| Crystal | Symmetry | System | Functional | Remark | Result |
|---|---|---|---|---|---|
| amorphous Si72Al16Co12 oxide | - | - | ML-r²SCAN | a learned potential made the glass | static dielectric constant 4.67 |
| Hg5O4Cl2 | Ibam | - | ML-r2SCAN+rVV10 | - | modulus of rigidity 12.7 GPa |
| Pd₆AlTe | P4/mmm, No. 123 | one palladium and one tellurium atom with their lattice sites swapped, charge: 0 | ML-r²SCAN | - | ΔE for site exchange of a nearby atom pair 1.18 eV |
| Th₄CO | C2/m, No. 12 | (101) face | ML-r²SCAN | - | WF 2.88 eV |
| BaRaGa4O8 | Imm2 | (010) surface | an ML model of the study of adsorption in HSE06+D4 (starting from r2SCAN's structures) | - | adsorption energy of nitrogen from HSE06 with the D4 dispersion correction 2.10 eV |
| Ti (101̄0)/Ta₂O₅ (100) Schottky contact | - | - | ML-r2SCAN+rVV10 with HSE06 band edges | this method failed a lab check | φ_Bn 0.51 eV |
| BaAl(BO₃)F₂ (BABF) | P6̄2c, No. 190 | arsenic dopant on a boron site, in the growth limit that most favours this defect | ML-r2SCAN with HSE06 band edges | further charges may be stable | defect formation energy at mid-gap 2.39 eV |
| Zn₃Sb₂P₄ | Pna2₁, No. 33 | - | ML-r2SCAN, quasi-harmonic to first order | - | average linear CTE at 300 K (r2SCAN) 7.7 ppm/K |
| PrFe3(BiO3)4 | R32 | neutral O vacancy, O-rich | ML-r2SCAN+U | - | E_form 3.52 eV |
| Rb₂NaYF₆ | P2₁/c, No. 14 | - | ML-r²SCAN | - | B_0 37.5 GPa |
| Sc₃Sr₂Te | P3̄m1, No. 164 | - | ML-r²SCAN | - | plasma energy ħω_p (r2SCAN) 1.76 eV |
| a-In₀.₅₆Sn₀.₃₄W₀.₁Ox | - | - | ML-r2SCAN with HSE06's shift | a learned potential made the glass; this method failed a lab check | estimated optical band gap (Tauc) 2.79 eV |
| Cu4GeSn | F-43m | - | ML-r2SCAN, quasi-harmonic to first order | - | average linear CTE at 300 K (r2SCAN) 21.8 ppm/K |
| CaGa₄Si₃ | P4/mmm, No. 123 | - | ML-r²SCAN | - | modulus of rigidity 22.6 GPa |
| FePt on amorphous HfO2 with 4.5 O/nm² between them | - | - | ML-r²SCAN | a learned potential made the glass; this method failed a lab check | gate electrode EWF 5.36 eV |
| In₀.₁₈₇₅Al₀.₆₈₇₅Ga₀.₁₂₅As/GaAs heterojunction on GaP(110) | - | - | ML-HSE06 with spin–orbit coupling | this method failed a lab check | valence band offset E_v(first layer) − E_v(second layer) -0.29 eV |
| YMnF₆ | C2/c, No. 15 | - | ML-r2SCAN+U | - | enthalpy of formation -3.61 eV/atom |
| CaV₂O₆ (calcium metavanadate) | C2/m, No. 12 | silicon dopant on a vanadium site | ML-r2SCAN with HSE06 band edges | further charges may be stable | trap level E_t − E_v (0/-) 2.16 eV |
| amorphous As49Ge26Te25 | - | - | ML-r²SCAN | a learned potential made the glass | static dielectric constant 20.7 |
| amorphous Sb94Al6 oxide | - | - | an ML model of a learned potential | - | mass density 4.33 g/cc |
| a-Zn–Ta–Te (10 at.% Zn, 5 at.% Ta and 85 at.% Te) | - | - | ML-r2SCAN+rVV10 | a learned potential made the glass | energy of formation -0.01 eV/atom |
| a-Ge–Si–Se (11 at.% Ge, 13 at.% Si and 76 at.% Se) | - | - | ML-r2SCAN+D3 | a learned potential made the glass | estimated bandgap energy with band tails omitted 1.87 eV |
| a-Al₀.₄₂La₀.₃₃Y₀.₁₅Hf₀.₁Ox | - | - | ML-r²SCAN | a learned potential made the glass | static dielectric constant 16.9 |
| TmTiO₃Cl | C2/m, No. 12 | - | ML-TASK | 4f levels left out | estimated band gap E_g 4.11 eV |
| Sm₃U₃Mo₂P₆O₃₀ | C2, No. 5 | - | ML-r2SCAN+U | without LO-TO splitting | ω_max(Γ) 1133 1/cm |
| Sr3Mg2O2N2 | R-3m | - | ML-HSE | - | static k value 17.3 |
| film of amorphous Nb₀.₉Hf₀.₁O₂.₁N₀.₂₃ on WSe₂ monolayer | - | - | ML-r2SCAN with hybrid band edges | a learned potential made the glass; this method failed a lab check | ΔE_c (insulator relative to the semiconductor) -0.51 eV |
| Ag2GeSnSe2S2 | Fmm2 | Co on Sn's site, in the growth that favours it most | ML-r2SCAN with HSE06 band edges | further charges may be stable | defect formation energy at mid-gap 1.14 eV |
| ZrTeS₄ | C2/m, No. 12 | - | ML-r2SCAN+rVV10 | - | m_h* 0.44 m₀ |
| Hf₃Ti₂Ga₃ | P6₃/mcm, No. 193 | - | ML-r²SCAN | without LO-TO splitting | ω_max(Γ) 290 1/cm |
| Pd₂OF₂ | I4₁/amd, No. 141 | - | ML-r2SCAN and HSE06 | - | clamped-ion dielectric permittivity ε(∞) 4.22 |
| a-SiNaTiOx (Si:Na:Ti = 82:14:4) | - | - | ML-r2SCAN with HSE06's shift | a learned potential made the glass; this method failed a lab check | estimated optical band gap (Tauc) 4.96 eV |